Compound & Functional & Free energy of segregation to grain boundaries [eV] \\
\hline
Al-doped Ta at 600 K & ML-r²SCAN & -0.62 \\
O-doped Rh at 700 K & ML-r²SCAN & -1.15 \\
Y in Co at 600 K & ML-r²SCAN & -1.51 \\
Ba in Cu at 750 K & ML-r²SCAN & -2.28 \\